This document contains no calculations or measurements, only machine-learned estimates of what each named method would give. Some random noise has been added.

Modelling Ag at an interstitial site at the interface of amorphous Ta0.8Zr0.2O2.4 on SiGe3 (001) (remark: an idealized interface; a learned potential made the glass) with ML-r2SCAN, one finds that the segregation energy (energy change on moving the dopant from inside the semiconductor to its most stable interface site) is -1.3 eV.
In the case of the amorphous HfO2/Si (100) interface with the P_Si substitutional defect (remark: an idealized interface; a learned potential made the glass), the segregation energy from ML-r2SCAN is -0.7 eV.
ML-r2SCAN puts the work of separation for Tl (0001)/W2C (111) with 0.86 ML of F between film and substrate (remark: not checked against measurements) at 0.9 J/m2.
Property: interface segregation energy; system: interstitial C at the plane of contact between Y and Si (110) (remark: an idealized interface); ML-r2SCAN value: -2.35 eV.
For the bulk-to-interface segregation energy of the Ni3Si (Cu3Au type)/SiGe (100) heterointerface hosting an extra Pt atom between lattice sites (remark: an idealized interface), ML-r2SCAN yields -2.1 eV.
The ML-r2SCAN data give the dopant segregation energy (best interface site relative to the semiconductor interior, negative if the interface is preferred) for an extra Na atom between lattice sites at the plane of contact between Er3Si5 and Ge (100) (remark: an idealized interface) as about -1.0 eV.
The ML-r²SCAN+rVV10 result for the work of separation (relaxed separated slabs minus the joined interface, per unit area, with the impurity on its preferred side) of Ti (0001) on ScN (001) with a sheet density of 8.9e14 Mg atoms per cm² trapped beneath the film (remark: this method failed its lab check) is 1.62 J/m2.
